Properties predicted by machine learning for real and hypothetical materials (not first-principles results).

With ML-r2SCAN+rVV10, we obtain for melt-quenched amorphous Ga₂O₃-Nb₂O₅-La₂O₃ (17 mol% Nb₂O₅ and 14 mol% La₂O₃, balance Ga₂O₃) (remark: a learned potential made the glass) a density of 5.26 g/cm³.

With ML-r2SCAN+rVV10, we obtain for melt-quenched amorphous Te₀.₈₇Y₀.₁₃O₀.₉₃N₀.₆₇ (remark: a learned potential made the glass) a density of 5.26 g/cm³.